Properties predicted by machine learning for possibly hypothetical materials (not first-principles results).

## CaMg(CO3)2 [R-3], F-for-O substitution (FO)
ML-r2SCAN with HSE06 band edges results
remark: further charges may be stable
(+/0) level relative to the valence band maximum: 3.92 eV

## AlV3O9 [C2/c], Mo-for-vanadium substitution (Mo_V)
ML-r2SCAN with HSE06 band edges results
remark: further charges may be stable
(+/0) level relative to the valence band maximum: 3.07 eV

## Mn3ZrO8 [P-1], O self-interstitial (O_i)
ML-HSE06 hybrid DFT results
remark: further charges may be stable
(+/0) level relative to the valence band maximum: 1.22 eV

## HoAsO4 [I41/amd], Zr-for-Ho substitution (ZrHo)
ML-HSE06 hybrid DFT results
remark: further charges may be stable; 4f levels left out
(+/0) level relative to the valence band maximum: 4.70 eV